Please note that all values here are machine-learned estimates of the indicated method's results, not actual calculations or measurements. Some random noise has been added.

We consider a silver–hydrogen defect pair (Ag_Sc–H_i) in cubic Sc2O3 (Ia-3, #206), for which the ML-estimated HSE06 pair binding energy for neutral pair from neutral constituents (energy cost of separating the pair) is about 4.23 eV.
With exchange and correlation described by ML-estimated HSE06, the E_bind (neutral pair from neutral constituents, positive means attraction) for a vacancy of O next to In on Ti's site in anatase TiO2 (I41/amd) is 3.12 eV.
ML-estimated r²SCAN predicts the segregation energy (negative when the best interface site is more stable than a site inside the semiconductor) for TiSi<sub>2</sub> on Ge(001) with a single vanadium interstitial at the interface (remark: an idealized interface) to be about -2.6 eV.
Method: ML-estimated r²SCAN; property: work of separation (relaxed separated slabs minus the joined interface, per unit area, with the impurity on its preferred side); structure: the interface between Au(001) and TiSi(110) (FeB structure) containing 6.3 atoms/nm² of oxygen (remark: not checked against measurements); value: 0.8 J/m^2.
System: the TiN(001)/HfO<sub>2</sub>(101) (tetragonal zirconia structure) interface after the addition of sulfur at an areal density of 4.5 nm^-2 (remark: not checked against measurements); functional: ML-estimated r²SCAN; separation energy per unit area (after relaxation, impurity kept on the side that minimizes the energy): about 0.0 J/m^2.
Question: For a single nitrogen interstitial at an interface site in the GdSi/SiGe(110) stack (remark: an idealized interface), what is the segregation energy (negative when the best interface site is more stable than a site inside the semiconductor) in ML-estimated r²SCAN? Answer: about -4.25 eV.
In the case of one gallium atom in place of a host Ge atom at the boundary between Ge(111) and a film of ZrMo<sub>2</sub> (remark: an idealized interface), the segregation energy (energy change on moving the dopant from inside the semiconductor to its most stable interface site) from ML-estimated r²SCAN is about -0.6 eV.
Density functional theory with ML-estimated HSE06 puts the binding energy (positive if they attract) (between neutral defects) for Ge on Si's site next to P on Si's site in beta-Si3N4 (P63/m) at 1.1 eV.
Note on the Ni(i)–Ta(Si) complex in zinc-blende SiGe (chemically ordered alloy): pairing energy for neutral defects (> 0 is attractive) with ML-estimated HSE06 is 1.27 eV.
ML-estimated HSE06 | the Li_i–Pt_i center in elemental silicon | binding energy (positive if they attract) (between neutral defects) | about 1.17 eV
